- Sb₂ZnMnS₆ (C2/c), T/K = 300: ML-r²SCAN+U isotopically pure lattice thermal conductivity 1.37 W/(m K)
- Cs12B4Sb3As4P (Cc), at 300 K: ML-DFT-r2SCAN isotopically pure lattice thermal conductivity 0.264 W/(m K)
- LiPt₄AuS₈ (P3m1): ML-DFT-r2SCAN mean lattice thermal conductivity with one isotope of each element at 300 K by the Boltzmann equation in r2SCAN 6.6 W/(m K)
- CuSeO₄ (C222₁): ML-DFT-r2SCAN mean lattice thermal conductivity with one isotope of each element at 300 K by the Boltzmann equation in r2SCAN 2.50 W/(m K)
- CaGdCuSeS₂ (Cmcm), T/K = 300: ML-r²SCAN+rVV10 isotopically pure lattice thermal conductivity 2.38 W/(m K)
- SrTh₃NiH₂N₆ (Pnnm), T/K = 300: ML-DFT-r2SCAN isotopically pure lattice thermal conductivity 3.6 W/(m K)
- Ba₂SrAs₂ (P2₁/c), temperature: 300: ML-DFT-r2SCAN mean lattice thermal conductivity with one isotope of each element at 300 K by the Boltzmann equation in r2SCAN 0.70 W/(m K)
- PtAsSb (P213): ML-r²SCAN+rVV10 mean lattice thermal conductivity with one isotope of each element at 300 K by the Boltzmann equation in r2SCAN 20.0 W/(m K)
- La3In2Al3O12 (Pm), at 300 K: ML-DFT-r2SCAN isotopically pure lattice thermal conductivity 5.0 W/(m K)
- V₅Sb(PO₄)₆ (P1), T/K = 300: ML-r²SCAN+U isotopically pure lattice thermal conductivity 2.49 W/(m K)
- KSc3O5 (Cmcm), temperature: 300: ML-r²SCAN+rVV10 mean lattice thermal conductivity with one isotope of each element at 300 K by the Boltzmann equation in r2SCAN 6.1 W/(m K)
- BiSnAsO₆ (P6₃mc): ML-DFT-r2SCAN mean lattice thermal conductivity with one isotope of each element at 300 K by the Boltzmann equation in r2SCAN 5.4 W/(m K)
- NaMnSb (P4/nmm), T/K = 300: ML-r²SCAN+rVV10 isotopically pure lattice thermal conductivity 3.5 W/(m K)
- GaOsO₄ (C2/m), temperature: 300: ML-DFT-r2SCAN mean lattice thermal conductivity with one isotope of each element at 300 K by the Boltzmann equation in r2SCAN 24.3 W/(m K)
- K₂BiSi₄O₁₀F (P1̄), T/K = 300: ML-DFT-r2SCAN isotopically pure lattice thermal conductivity 1.27 W/(m K)
- YTa₂NbO₆ (Cmcm), temperature: 300: ML-DFT-r2SCAN mean lattice thermal conductivity with one isotope of each element at 300 K by the Boltzmann equation in r2SCAN 23.8 W/(m K)
- Cs₂CaEuSb₂ (P3̄m1), T/K = 300: ML-r²SCAN+rVV10 isotopically pure lattice thermal conductivity 1.10 W/(m K)
- GaGeAsTe (P3m1), T/K = 300: ML-r²SCAN+rVV10 isotopically pure lattice thermal conductivity 15.9 W/(m K)
- Rb₈Ti₇Se₁₇S (C2/c), temperature: 300: ML-r²SCAN+rVV10 mean lattice thermal conductivity with one isotope of each element at 300 K by the Boltzmann equation in r2SCAN 0.44 W/(m K)
- Gd₂Bi₄O₉ (I4/m), T/K = 300: ML-DFT-r2SCAN isotopically pure lattice thermal conductivity 1.95 W/(m K)
- La₃TlO₆ (Cmc2₁): ML-DFT-r2SCAN mean lattice thermal conductivity with one isotope of each element at 300 K by the Boltzmann equation in r2SCAN 2.75 W/(m K)
- SrPdS₂ (Im3̄m): ML-DFT-r2SCAN mean lattice thermal conductivity with one isotope of each element at 300 K by the Boltzmann equation in r2SCAN 3.5 W/(m K)
- SnCaTe₂ (Pm): ML-r²SCAN+rVV10 mean lattice thermal conductivity with one isotope of each element at 300 K by the Boltzmann equation in r2SCAN 2.44 W/(m K)
- Ca2In7Ga3Sn6S8N12 (I-4): ML-DFT-r2SCAN mean lattice thermal conductivity with one isotope of each element at 300 K by the Boltzmann equation in r2SCAN 4.7 W/(m K)